Hf$_{0.44}$Si$_{0.33}$Ta$_{0.23}$O$_{2.12}$ glass
functional: ML-r²SCAN+rVV10
remark: a learned potential made the glass
average cation coordination: 5.3